A fitted model's guesses for known or invented materials (not first-principles results)

ML-r²SCAN+rVV10 with HSE06 band edges run on rhombohedral KErTe₂ (101̄4) deposited on cubic BaSnO₃ (100) (remark: 4f levels left out) finished: valence offset (film less substrate) = 3.05 eV
ML-r²SCAN+rVV10 with HSE06 band edges run on rhombohedral LiTaO₃ (112̄0) deposited on cubic LaAlO₃ (110) finished: valence offset (film less substrate) = -0.56 eV